W2B/6H-SiC(0001)
functional: ML-r2SCAN with HSE06 band edges
remark: this method failed a lab check
electron barrier: 0.95 eV

K/GaN(10-10)
functional: ML-r2SCAN with HSE06 band edges
remark: this method failed a lab check
electron barrier: 0.86 eV